Machine-learning estimates, not calculations

Mo on Zr's site next to Nb on Zr's site in monoclinic ZrO2 (space group P21/c) was studied in estimated hybrid DFT (HSE06) (remark: shallow levels aren't counted), where its (0/-) CTL above the VBM equals 4.39 eV. Within ML-estimated hybrid DFT (HSE06), the indium-vacancy pair (InHf–VHf) in baddeleyite-type HfO2 (remark: shallow levels aren't counted) is found to have a (-/3-) CTL above the VBM of 2.12 eV. Within estimated hybrid DFT (HSE06), the carbon-nickel pair (C_i–Ni_i) in C (space group Fd-3m) (remark: shallow levels aren't counted) is found to have a (-/2-) CTL above the VBM of 5.19 eV.